These calculated values have been blurred a little, so none is exact.

The approximate HSE value of the transition level above valence band (0/-2) for Si on Hf's site next to interstitial O in monoclinic HfO2 (P21/c) is about 2.6 eV.
Next is interstitial H next to interstitial O in alpha-quartz SiO2 (P3221), where approximate PBE0 puts the transition level above valence band (0/-1) at 3.87 eV.
The transition level above valence band (+1/-1) that approximate r²SCAN assigns to Ga on Zr's site next to a vacancy of O in monoclinic ZrO2 (P21/c) is 2.6 eV.
For a system consisting of the Sc–Si complex (Sc_Hf–Si_Hf) in ZrHfO4 (Pc, no. 7, ordered alloy) (remark: some electrons of Sc_Hf–Si_Hf(-2) may be the host's own; some electrons of Sc_Hf–Si_Hf(-3) may be the host's own), the approximate PBE0 transition level above valence band (-2/-3) is about 5.28 eV.
Turning to the Li–Li complex (Li_Ga–Li_Ga) in wurtzite GaN (P63mc, no. 186) (remark: the host may rearrange around Li_Ga–Li_Ga(-1)), the approximate r²SCAN transition level above valence band (-1/-3) amounts to about 1.08 eV.
Density functional theory with approximate HSE puts the transition level above valence band (0/-1) for C replacing O in low quartz (SiO2) at about 5.10 eV.
Property: transition level above valence band (-1/-2); system: the Y–Zr complex (Y_Al–Zr_Al) in corundum (Al2O3) (remark: some electrons of Y_Al–Zr_Al(-2) may be the host's own); approximate r²SCAN value: about 7.63 eV.
Estimated transition level above valence band (+1/0) for the F–vacancy complex (F_O–V_Zn) in wurtzite ZnO (approximate HSE): 0.60 eV.
Turning to the N–Si complex (N_O–Si_Hf) in ZrHfO4 (Pc, no. 7, ordered alloy), the approximate HSE transition level above valence band (+2/-1) amounts to about 2.26 eV.
What does approximate r²SCAN give for the transition level above valence band (0/-2) of Cd vacancy in zinc-blende CdTe (F-43m)? 0.37 eV.
The table lists the approximate PBE0 transition level above valence band (+2/0) for C on B's site next to Si on B's site in BN (F-43m) as 4.51 eV.
Based on approximate r²SCAN, the transition level above valence band (0/-1) for the Sc–vacancy complex (Sc_Ga–V_N) in wurtzite GaN is estimated at 2.64 eV.
Estimated transition level above valence band (0/-1) for the W–vacancy complex (W_Mo–V_S) in molybdenite (MoS2) (P63/mmc, no. 194) (approximate HSE): 0.11 eV.
[approximate PBE0] The transition level above valence band (0/-1) for the Mg–Li complex (Mg_Si–Li_i) in low quartz (SiO2) is about 2.75 eV.
If approximate r²SCAN is used for C on Al's site next to N on O's site in alpha-Al2O3 (R-3c) (remark: C_Al–N_O(-4) has rearranged away from the named sites; C_Al–N_O(-4) may not be converged; the host may rearrange around C_Al–N_O(-4)), the resulting transition level above valence band (-3/-4) is 6.8 eV.
